crystal; theory; remark; n-type barrier height [eV]
AlP(001)/BaSi6 interface; ML-r2SCAN with HSE06 band edges; this method failed a lab check; 0.67